These notes report only estimates from a machine-learned model of what the named methods would give, not calculations or measurements. Some random noise has been added.

Going by ML-r2SCAN, the segregation energy per dopant atom for an extra Pd atom between lattice sites sitting between the amorphous La2O3 film and the Ge(001) surface (remark: an idealized interface; a learned potential made the glass) should be -0.9 eV.
Next is Sn at a site normally held by Si located at the Si(110)/YGe boundary (remark: an idealized interface), where ML-r2SCAN puts the bulk-to-interface segregation energy at -0.21 eV.
In the case of one Ta atom in an interstitial position placed at the amorphous Sn0.6Zn0.4O1.6-on-Si(001) interface (remark: an idealized interface; a learned potential made the glass), the minimum segregation energy (interface minus semiconductor interior, at the most favourable site) from ML-r2SCAN is -0.4 eV.
System: an interface between Y5Sn3 and Si(001) containing Be substituting for Si (remark: an idealized interface); functional: ML-r2SCAN; interface segregation energy (lowest-energy interface site minus semiconductor bulk site): -1.62 eV.
